Estimated by a model fitted to DFT

tetragonal GeO2, P_Ge–Mo_Ge
functional: surrogate DFT-HSE06
association energy for Fermi energy at mid-gap (isolated defects minus complex): -0.4 eV

diamond-cubic C, migration of the S interstitial, +1 charge state
functional: ML-predicted DFT-HSE06
migration barrier: 2.63 eV